AlRh₂V [P4/mmm]
functional: ML-r2SCAN
elastic constant C44: 137.1 GPa

Fe₄Ga₃Cr₄Zn [P3m1]
functional: ML-r2SCAN
elastic constant C44: 49.3 GPa

Cu₄Ni₂Hf₃ [P6̄2m]
functional: ML-r2SCAN
elastic constant C44: 70.7 GPa

Sc6TaNb4Ga8Pt [P-1]
functional: ML-r2SCAN
elastic constant C44: 75.7 GPa

RuNiSr₂O₆ [Fm3̄m]
functional: ML-r²SCAN+U
elastic constant C44: 80.4 GPa

TiZr₂O₆ [P1̄]
functional: ML-r2SCAN
elastic constant C44: 77.5 GPa

LuNi4Sn9P6 [P4332]
functional: ML-r2SCAN
elastic constant C44: 38.0 GPa

Sn₂CoYb [Cmcm]
functional: ML-r2SCAN
elastic constant C44: 40.4 GPa